{"formula": "TiNi6Be2Ge3", "sg": "P4mm", "xc": "ML-r2SCAN", "bulk modulus B0 [GPa]": 180}
{"formula": "SrTa8Ni10BiO33", "sg": "R3", "xc": "ML-r2SCAN", "r2SCAN high-frequency relative permittivity": 6.12}
{"formula": "Zn3Hg3BiB6As15", "sg": "#121", "xc": "ML-HSE06", "estimated electronic band gap [eV]": 0.53}
{"formula": "Cs2TiSe3", "sg": "#63", "xc": "ML-r2SCAN", "hole mass [m_0]": 0.74}
{"formula": "Rb4Mg3F10", "sg": "P6/m", "xc": "ML-r2SCAN", "remark": "without LO-TO splitting", "highest phonon wavenumber at q = 0 (without LO–TO splitting) [cm-1]": 536}
{"formula": "AgSCP(001) slab", "sg": "#6", "xc": "ML-r2SCAN", "VBM depth below vacuum [eV]": 5.45}
{"formula": "LaAsO3", "sg": "P21/c", "case": "(100) surface, from the bulk band edges", "xc": "ML-r2SCAN", "VBM depth below vacuum [eV]": 5.73}
{"formula": "film of cubic PbSe (100) on rhombohedral CuGaO2 (11-20)", "xc": "ML-r2SCAN+rVV10 with HSE06 band edges", "hole barrier from PbSe into CuGaO2 [eV]": 0.70}